Estimates for ideal, clean interfaces

ML-estimated r2SCAN+rVV10 gives P63/mmc Mg(0001) on I4/mcm Ni2B(211) a work of separation of 2.89 J/m².
ML-estimated r2SCAN+rVV10 predicts that YMg(110) deposited on CuAu(101) has a work of separation of 2.84 J/m².
ML-estimated r2SCAN+rVV10 gives Ti3AlC(100) deposited on Ta2B(001) a work of separation of 4.94 J/m².
ML-estimated r2SCAN+rVV10 gives F-43m CdTe(100) on Pm-3m Na3OCl(110) a work of separation of 0.77 J/m².
ML-estimated r2SCAN+rVV10 predicts that Al(110) deposited on ZrRh3(111) has a work of separation of 4.12 J/m².
ML-estimated r2SCAN+rVV10 gives LiPd(10-10) deposited on ZrS(001) a work of separation of 1.73 J/m².
ML-estimated r2SCAN+rVV10 gives P6222 TaGe2(10-11) on Cmcm HfSi2(010) a work of separation of 3.19 J/m².
ML-estimated r2SCAN+rVV10 predicts that CuAl2(211) deposited on TlCl(100) (remark: this method failed a lab check: work of separation) has a work of separation of 0.49 J/m².
ML-estimated r2SCAN+rVV10 gives P-3m1 SiTe2(01-11) on Fm-3m BaF2(111) (remark: this method failed a lab check: work of separation) a work of separation of 0.21 J/m².
ML-estimated r2SCAN+rVV10 gives ZrMo2O8(20-1) deposited on PrBr3(10-10) a work of separation of 0.49 J/m².
ML-estimated r2SCAN+rVV10 predicts that R-3m MoB2(10-14) on Pm-3m HoTl(111) has a work of separation of 2.57 J/m².
ML-estimated r2SCAN+rVV10 predicts that a film of Sb(0001) on TiO2(001) (brookite type) (remark: this method failed a lab check: a work of adhesion's change between two substrates) has a work of separation of 0.28 J/m².
ML-estimated r2SCAN+rVV10 gives trigonal La2O3(0001) deposited on Er2O2Se(0001) a work of separation of 2.08 J/m².
ML-estimated r2SCAN+rVV10 gives YGe3(001) deposited on Cu3Al(001) a work of separation of 2.19 J/m².
ML-estimated r2SCAN+rVV10 predicts that rhombohedral MoS2(0001) deposited on CdGeAs2(110) has a work of separation of 0.26 J/m².
ML-estimated r2SCAN+rVV10 predicts that CoSi2(110) deposited on Nb3Sn(110) has a work of separation of 4.34 J/m².